Estimated by a model fitted to DFT

formula; functional; remark; result
NiMnSb(110) [F-43m]/Nb2Se3(10-1) [P2_1/m]; surrogate r²SCAN+rVV10; -; separation work 0.99 J m-2
P63/mmc Pm(0001) on Im-3m W(111); surrogate r²SCAN+rVV10; -; separation work 3.52 J m-2
BaAg5(0001) [P6/mmm]/ScSb(100) [Fm-3m]; surrogate r²SCAN+rVV10; -; separation work 1.3 J m-2
Ti3AlN(110) [Pm-3m]/Cr2AlC(0001) [P6_3/mmc]; surrogate r²SCAN+rVV10; -; separation work 4.91 J m-2
LuMg(100) [Pm-3m]/RuP2(101) [Pnnm]; surrogate r²SCAN+rVV10; this method failed a lab check: work of separation; separation work 3.79 J m-2
HfW2(111) [Fd-3m]/W5Si3(101) [I4/mcm]; surrogate r²SCAN+rVV10; -; separation work 5.48 J m-2
BaPd(010) [Cmcm]/Zr5Al3C(10-10) [P6_3/mcm]; surrogate r²SCAN+rVV10; -; separation work 1.61 J m-2
R-3m KNdS2(10-14) on F-43m ZnTe(110); surrogate r²SCAN+rVV10; -; separation work 0.37 J m-2
Na(110) on HfO2(001) (baddeleyite structure); surrogate r²SCAN+rVV10; this method failed a lab check: a work of adhesion's change between two substrates; ideal work of separation (W_sep) 0.92 J m-2
MoP(10-10) [P-6m2]/Ti(0001) [P6_3/mmc]; surrogate r²SCAN+rVV10; -; separation work 4.82 J m-2
Gd2BiO2(101) [I4/mmm]/CuSbS2(100) [Pnma]; surrogate r²SCAN+rVV10; this method failed a lab check: work of separation; separation work 1.04 J m-2
BaS3(100) [P-42_1m]/PbS(100) [Fm-3m]; surrogate r²SCAN+rVV10; -; separation work 0.47 J m-2
AlSb(110) [F-43m]/HfO2(110) [Fm-3m]; surrogate r²SCAN+rVV10; -; separation work 1.32 J m-2
NbAu2(10-11) [P6/mmm]/HfSi2(021) [Cmcm]; surrogate r²SCAN+rVV10; -; separation work 2.9 J m-2
SrS(100) [Fm-3m]/LaSeF(10-10) [P6_3/mmc]; surrogate r²SCAN+rVV10; -; separation work 0.68 J m-2
NbP(001) [I4_1md]/Au(100) [Fm-3m]; surrogate r²SCAN+rVV10; -; separation work 3.73 J m-2
Pb(100) [Fm-3m]/KCl(100) [Fm-3m]; surrogate r²SCAN+rVV10; this method failed a lab check: work of separation; separation work 0.24 J m-2
Ta2Ni(211) [I4/mcm]/BiOF(001) [P4/nmm]; surrogate r²SCAN+rVV10; this method failed a lab check: work of separation; separation work 1.65 J m-2
ZnAl2S4(110) [Fd-3m]/HfO2(110) [Pca2_1]; surrogate r²SCAN+rVV10; -; separation work 1.13 J m-2
film of Cu(111) on MgTiO3(10−14); surrogate r²SCAN+rVV10; this method failed a lab check: a work of adhesion's change between two substrates; ideal work of separation (W_sep) 0.88 J m-2
Fm-3m TiN(100) on Pm-3m BaZrO3(100); surrogate r²SCAN+rVV10; this method failed a lab check: work of separation; separation work 2.45 J m-2
film of CoAl(110) on B-terminated ZrB2(0001); surrogate r²SCAN+rVV10; this method has passed no lab check, and failed one on pairs that react; ideal work of separation (W_sep) 4.73 J m-2
Ti5Se4(110) [I4/m]/InSe(0001) [R3m]; surrogate r²SCAN+rVV10; this method failed a lab check: work of separation; separation work 0.36 J m-2
Ti3InN(111) [Pm-3m]/ZnGa2O4(111) [Fd-3m]; surrogate r²SCAN+rVV10; this method failed a lab check: work of separation; separation work 3.35 J m-2
P63/mmc Ti(10-10) on I41/amd YSi2(103); surrogate r²SCAN+rVV10; -; separation work 3.37 J m-2
Fe4N(110) [Pm-3m]/WC(10-10) [P-6m2]; surrogate r²SCAN+rVV10; -; separation work 4.95 J m-2
P4/mbm Hf3Ge2(100) on P-3m1 Ge2Sb2Te5(0001); surrogate r²SCAN+rVV10; this method failed a lab check: work of separation; separation work 2.03 J m-2
CoSi(111) [P2_13]/Fe4N(111) [Pm-3m]; surrogate r²SCAN+rVV10; -; separation work 4.27 J m-2
I4/mcm Cr5B3(101) on P63/mmc Sm(0001); surrogate r²SCAN+rVV10; -; separation work 3.9 J m-2
Pnma K2SO4(001) on P-3m1 SrMg2Sb2(10-11); surrogate r²SCAN+rVV10; -; separation work 0.41 J m-2
Nd(0001) [P6_3/mmc]/Ta3B2(110) [P4/mbm]; surrogate r²SCAN+rVV10; -; separation work 3.54 J m-2
TbTe(100) [Fm-3m]/MgI2(0001) [P-3m1]; surrogate r²SCAN+rVV10; this method failed a lab check: work of separation; separation work 0.31 J m-2